Output of a DFT surrogate (not first-principles results)

We ran ML-HSE06 on As1 F7 O1 (No. 15) and found that its predicted bandgap is 5.87 eV.

We ran ML-HSE06 on O6 Pr1 Sb3 (No. 148) (remark: 4f levels left out) and found that its predicted bandgap is 3.53 eV.

When Mg1 S4 Zn3 (No. 215) is calculated with ML-HSE06, the predicted bandgap is 3.59 eV.

We ran ML-HSE06 on Mg6H15C2SN3 (P21) and found that its predicted bandgap is 4.73 eV.

When Ag1 Al7 Gd8 O24 (No. 58) is calculated with ML-HSE06, the predicted bandgap is 1.82 eV.

When C17H15ClO2S (P-1) is calculated with ML-HSE06, the predicted bandgap is 3.90 eV.

When Hf3 Mg2 O8 (No. 186) is calculated with ML-GW (G0W0@r²SCAN), the predicted bandgap is 6.79 eV.

We ran ML-HSE06 on Ba1 F1 O3 Ta1 (No. 2) and found that its predicted bandgap is 5.75 eV.